1. film of P6_3/mmc RhTe(10-11) on I4/mmm Ca4Sb2O(001): ML-r2SCAN+rVV10 with HSE06 band edges (remark: this method failed a lab check) electron barrier 0.92 eV
2. Pd5Te2 [No. 12]: ML-r2SCAN+rVV10 bulk modulus 129 GPa
3. B9H7ClO2 [P21/c]: ML-r2SCAN+rVV10 estimated band gap 4.39 eV
4. P21/c La2Si2O7(011) on Fm-3m PbS(100): ML-r2SCAN+rVV10 with HSE06 band edges valence offset (film less substrate) -2.66 eV
5. (010) Cr5Cu4Ir6Rh25 surface [No. 8]: ML-RPBE adsorption energy of O by RPBE -0.14 eV
6. SrHfSi2P2N8 [No. 71]: ML-r2SCAN (remark: without LO-TO splitting) top optical phonon 1233 cm⁻¹
7. (10-1) Cs3InF6 surface [No. 14], from the bulk band edges: ML-HSE06 ionization potential 8.32 eV
8. diindium trisulfide [No. 11], neutral vacant S site, μ_S at the S-rich limit: ML-r2SCAN defect formation energy 1.86 eV
9. Ru5IrGa6 [No. 71]: ML-r2SCAN estimated band gap 0.00 eV
10. SrMgP3O2N5 [C2], O on Mg's site: ML-r2SCAN with HSE06 band edges (remark: further charges may be stable) transition level above valence band (0/-1) 1.79 eV
11. K7LaIrTa7O24 [No. 160]: ML-r2SCAN estimated band gap 1.42 eV
12. AlAs/GaAsP (P content 75%) heterojunction (substrate: GaAs(001)): ML-HSE06 with spin–orbit coupling (remark: this method failed a lab check) hole barrier from the first layer into the second -0.38 eV
13. BiGeSe2I [No. 186]: ML-r2SCAN+D4 estimated band gap 1.10 eV
14. AgP2Se6 [R-3]: ML-HSE06 estimated band gap 0.00 eV
15. Ti4FeCo [No. 123], migration of the Ti interstitial, path: the easiest: ML-r2SCAN on a learned potential's paths migration barrier 0.38 eV
16. VCoGa5 [P4/mmm], V migration by the interstitial mechanism, path: the easiest: ML-r2SCAN on a learned potential's paths migration barrier 0.90 eV
17. CaSn(VS4)2 [No. 12]: ML-r2SCAN electronic permittivity by r2SCAN 6.78
18. glassy Ta17.2Si9.7Y9O40.4N23.7: ML-r2SCAN (remark: a learned potential made the glass) formation energy -2.38 eV/atom
19. MgCdS (Mg content 25%)/Zn0.25Hg0.75S0.8125Te0.1875 heterojunction (substrate: GaAs(110)): ML-HSE06 with spin–orbit coupling (remark: this method failed a lab check) hole barrier from the first layer into the second -1.13 eV
20. (310) Pt3In8Ga surface [No. 221]: ML-RPBE adsorption energy of O by RPBE 0.66 eV
21. Li3BeC2 [No. 8]: ML-optB86b-vdW estimated band gap 0.00 eV
22. Im-3m Na(100) deposited on F-43m GaSb(100): ML-r2SCAN+rVV10 (remark: this method failed a lab check) work of separation 1.16 J/m²
23. Sc2Ti2O7 [No. 12], Ru substituting for Sc: an ML model of the study of a defect (r2SCAN, against HSE06's band edges) (remark: further charges may be stable) defect's formation energy in mid-gap, under the growth that favours it 1.04 eV
24. bilayer MnTe: ML-r2SCAN+rVV10 (remark: this method failed a lab check) work of separation 0.318 J/m²
25. (130) Fe2GaB2 surface [No. 65]: ML-r2SCAN work function 4.80 eV
26. In0.0625Al0.9375As0.3125P0.6875/Zn0.9375Mg0.0625S0.3125Se0.6875 on GaP(001): ML-HSE06 with spin–orbit coupling (remark: this method failed a lab check) hole barrier from the first layer into the second 0.35 eV
27. AgCd2InS4 [I-42m], Cr on Cd's site: ML-HSE06 (remark: further charges may be stable) transition level above valence band (0/-1) 1.90 eV
28. scheelite calcium chromate(VI), vacant Ca site, optimal growth conditions for forming the defect: ML-r2SCAN with HSE06 band edges (remark: further charges may be stable) formation energy with Fermi level in mid gap 2.97 eV
29. Li dissolved in Cu at 400 K: ML-r2SCAN free energy of segregation to grain boundaries -0.28 eV
30. La4Bi2S9 [No. 62], S vacancy (Vac(S)) diffusion, ion charge: 2, path: the easiest: ML-r2SCAN+rVV10 on a learned potential's paths migration barrier 0.69 eV
31. (001) Sr2OSe surface [No. 129]: ML-r2SCAN+rVV10 ionization potential 4.35 eV
32. film of I4/mmm MoSi2(101) on P2_13 FeSi(110): ML-r2SCAN+rVV10 with HSE06 band edges (remark: this method failed a lab check) electron barrier 0.76 eV